Surrogate-model predictions

Crystal & Symmetry & Case & Theory & Result \\
\hline
HfZrO$_{4}$ & Pc, No. 7 & complex of N at an interstitial site and substitutional Na on the Zr site (N$_{i}$–Na$_{Zr}$), atomically ordered alloy & ML-estimated HSE06 & binding energy (positive if they attract) (Na_Zr(-1) + N_i(+3) → Na_Zr–N_i(+2)) 2.54 eV \\
4H-SiC & P63mc & Se on Si's site next to interstitial Cu & surrogate HSE06 & binding energy (positive if they attract) (Se_Si(0) + Cu_i(+1) → Se_Si–Cu_i(+1)) 0.91 eV \\
α-quartz SiO2 & P3221 & Ga on Si's site next to Re on Si's site & ML-HSE06 & binding energy (positive if they attract) (Fermi level at the conduction band's bottom) -0.69 eV \\
zinc-blende SiGe & F$\bar{4}$3m, No. 216 & complex of a Si vacancy and substitutional Sn on the Si site (V$_{Si}$–Sn$_{Si}$), atomically ordered alloy & ML-predicted HSE06 & binding energy (positive if they attract) (Sn_Si(0) + v_Si(-3) → Sn_Si–v_Si(-3)) 0.25 eV \\
cubic Sc2O3 & Ia-3 & N on O's site next to Na on Sc's site & ML-estimated HSE06 & binding energy (positive if they attract) (N_O(-1) + Na_Sc(-2) → N_O–Na_Sc(-3)) -0.84 eV \\
diamond (C) & - & complex of a substitutional Sn atom and a substitutional Si atom (Sn$_{C}$–Si$_{C}$) & ML-HSE06 & binding energy (positive if they attract) (Si_C(0) + Sn_C(0) → Si_C–Sn_C(0)) -3.18 eV \\
beta-Si$_{3}$N$_{4}$ & - & complex of N on the Si site and substitutional La on the Si site (N$_{Si}$–La$_{Si}$) & estimated HSE06 & binding energy (positive if they attract) (between neutral defects) 2.42 eV \\
zircon-type HfSiO$_{4}$ & - & complex of an O vacancy and substitutional Sb on the Hf site (V$_{O}$–Sb$_{Hf}$) & estimated HSE06 & binding energy (positive if they attract) (Sb_Hf(-1) + v_O(0) → Sb_Hf–v_O(-1)) 1.12 eV \\
ferroelectric orthorhombic HfO$_{2}$ & - & complex of substitutional Sr on the Hf site and substitutional Cd on the Hf site (Sr$_{Hf}$–Cd$_{Hf}$) & surrogate HSE06 & binding energy (positive if they attract) (Cd_Hf(-1) + Sr_Hf(0) → Cd_Hf–Sr_Hf(-1)) 0.9 eV \\
B4 ZnO & - & complex of Li at an interstitial site and substitutional Sn on the Zn site (Li$_{i}$–Sn$_{Zn}$) & ML-predicted HSE06 & binding energy (positive if they attract) (Sn_Zn(+2) + Li_i(+1) → Sn_Zn–Li_i(+3)) -0.95 eV \\
baddeleyite (ZrO$_{2}$) & - & complex of substitutional Ti on the Zr site and substitutional Ti on the Zr site (Ti$_{Zr}$–Ti$_{Zr}$) & surrogate HSE06 & binding energy (positive if they attract) (Ti_Zr(0) + Ti_Zr(+1) → Ti_Zr–Ti_Zr(+1)) 0.17 eV \\
bixbyite In$_{2}$O$_{3}$ & Ia$\bar{3}$, No. 206 & complex of H at an interstitial site and substitutional B on the In site (H$_{i}$–B$_{In}$) & surrogate HSE06 & binding energy (positive if they attract) (between neutral defects) 0.89 eV \\
zinc-blende GaP & F$\bar{4}$3m, No. 216 & complex of substitutional Mg on the Ga site and substitutional Ca on the Ga site (Mg$_{Ga}$–Ca$_{Ga}$) & ML-HSE06 & binding energy (positive if they attract) (Fermi level at the valence band's top) 0.1 eV \\
InGaZnO$_{4}$ & P2/m, No. 10 & complex of H at an interstitial site and substitutional Nb on the Ga site (H$_{i}$–Nb$_{Ga}$), atomically ordered alloy & ML-estimated HSE06 & binding energy (positive if they attract) (Nb_Ga(+2) + H_i(+1) + 2 e⁻ → Nb_Ga–H_i(+1)) -0.38 eV \\
hexagonal La$_{2}$O$_{3}$ & P$\bar{3}$m1, No. 164 & complex of Cu at an interstitial site and substitutional P on the O site (Cu$_{i}$–P$_{O}$) & estimated HSE06 & binding energy (positive if they attract) (P_O(-1) + Cu_i(-1) → P_O–Cu_i(-2)) 0.7 eV \\
zinc-blende ZnSe & F$\bar{4}$3m, No. 216 & complex of substitutional Sb on the Zn site and substitutional Nb on the Zn site (Sb$_{Zn}$–Nb$_{Zn}$) & surrogate HSE06 & binding energy (positive if they attract) (Nb_Zn(+1) + Sb_Zn(0) → Nb_Zn–Sb_Zn(+1)) 0.23 eV \\
Si-I & - & complex of Li at an interstitial site and a substitutional Pd atom (Li$_{i}$–Pd$_{Si}$) & ML-estimated HSE06 & binding energy (positive if they attract) (Fermi level at the conduction band's bottom) 0.9 eV \\
2H-WSe$_{2}$ & - & complex of substitutional F on the Se site and substitutional Al on the W site (F$_{Se}$–Al$_{W}$) & ML-predicted HSE06 & binding energy (positive if they attract) (between neutral defects) 2.05 eV \\
molybdenite (MoS$_{2}$) & P6$_{3}$/mmc, No. 194 & complex of vanadium at an interstitial site and substitutional Zn on the Mo site & ML-estimated HSE06 & binding energy (positive if they attract) (Fermi level at mid-gap) 2.44 eV \\
β-Ga$_{2}$O$_{3}$ & - & complex of substitutional Sc on the Ga site and substitutional Fe on the Ga site (Sc$_{Ga}$–Fe$_{Ga}$) & ML-HSE06 & binding energy (positive if they attract) (Fermi level at the host's own trapped hole's level) 0.11 eV \\
alpha-Al$_{2}$O$_{3}$ & R$\bar{3}$c, No. 167 & complex of Cl at an interstitial site and substitutional P on the Al site (Cl$_{i}$–P$_{Al}$) & surrogate HSE06 & binding energy (positive if they attract) (P_Al(+2) + Cl_i(-1) → P_Al–Cl_i(+1)) 2.03 eV \\
MgO & Fm$\bar{3}$m, No. 225 & complex of substitutional Ti on the Mg site and substitutional K on the Mg site (Ti$_{Mg}$–K$_{Mg}$) & ML-predicted HSE06 & binding energy (positive if they attract) (Fermi level at the conduction band's bottom) 0.1 eV \\
wurtzite BeO & - & complex of substitutional B on the Be site and substitutional B on the Be site (B$_{Be}$–B$_{Be}$) & estimated HSE06 & binding energy (positive if they attract) (Fermi level at mid-gap) -0.72 eV \\
rutile SnO$_{2}$ & - & complex of Cu at an interstitial site and substitutional Si on the O site (Cu$_{i}$–Si$_{O}$) & estimated HSE06 & binding energy (positive if they attract) (between neutral defects) 1.79 eV \\
w-AlN & - & complex of substitutional Sn on the Al site and substitutional Si on the Al site (Sn$_{Al}$–Si$_{Al}$) & ML-HSE06 & binding energy (positive if they attract) (between neutral defects) 2.07 eV \\
rutile TiO$_{2}$ & P4$_{2}$/mnm, No. 136 & complex of substitutional Zn on the Ti site and substitutional As on the Ti site (Zn$_{Ti}$–As$_{Ti}$) & ML-HSE06 & binding energy (positive if they attract) (As_Ti(+1) + Zn_Ti(+1) → As_Ti–Zn_Ti(+2)) 0.24 eV \\
α-GaN & - & complex of a N vacancy and substitutional Nb on the Ga site (V$_{N}$–Nb$_{Ga}$) & surrogate HSE06 & binding energy (positive if they attract) (Nb_Ga(+1) + v_N(+1) → Nb_Ga–v_N(+2)) 0.04 eV \\
CuAu-I ordered InGaAs2 & P-4m2 & P on In's site next to interstitial Ga, an ordered alloy & ML-estimated HSE06 & binding energy (positive if they attract) (between neutral defects) 1.35 eV \\
ZB GaAs & - & complex of vanadium at an interstitial site and substitutional Cd on the Ga site & estimated HSE06 & binding energy (positive if they attract) (Cd_Ga(-1) + vanadium_i(+2) → Cd_Ga–vanadium_i(+1)) 0.79 eV \\
cubic BAs & F-43m & Ge on B's site next to a vacancy of B & ML-estimated HSE06 & binding energy (positive if they attract) (between neutral defects) 2.01 eV \\
Si2N2O & Cmc21 & C on Si's site next to Ta on Si's site & surrogate HSE06 & binding energy (positive if they attract) (between neutral defects) 0.96 eV \\
alpha-SnO & P4/nmm & Ga on Sn's site next to Zr on Sn's site & surrogate HSE06 & binding energy (positive if they attract) (Fermi level at the valence band's top) 0.03 eV \\